{"compound": "interface between crystalline Mo3RuN4 and ZrO2", "method": "ML-r2SCAN", "remark": "a learned potential made the glass", "unrelaxed work of adhesion [J/m2]": 2.28}
{"compound": "trigonal Mg3NiCu2", "space_group": "P-3m1", "method": "ML-r2SCAN", "formation energy [eV atom⁻¹]": -0.06}
{"compound": "KBaYSi2O7", "space_group": "P21/c", "system": "Al on Si's site", "method": "ML-HSE06", "remark": "further charges may be stable", "E(1+/0) - E_VBM [eV]": 0.46}
{"compound": "interface between crystalline WZr and Al2O3, interfacial oxygen 2 nm⁻²", "method": "ML-r2SCAN", "remark": "a learned potential made the glass", "unrelaxed work of adhesion [J/m2]": 3.28}
{"compound": "Li2SrC3", "space_group": "I4/mmm", "method": "ML-HSE06", "predicted bandgap energy [eV]": 1.72}
{"compound": "hexagonal CsHf3N4", "space_group": "P6_3/mmc", "system": "(11-20) surface", "method": "ML-r2SCAN", "E_vac − E_F [eV]": 2.26}
{"compound": "monoclinic PHF4", "space_group": "P2_1/c", "method": "ML-r²SCAN+rVV10", "remark": "without LO-TO splitting", "ω_max(Γ) [1/cm]": 2458}
{"compound": "amorphous SiO2–Ta2O5–Bi2O3 (63.9 mol% SiO2, 21.8 mol% Ta2O5, 14.3 mol% Bi2O3)", "method": "ML-r2SCAN", "remark": "a learned potential made the glass", "zero-frequency dielectric constant": 10.8}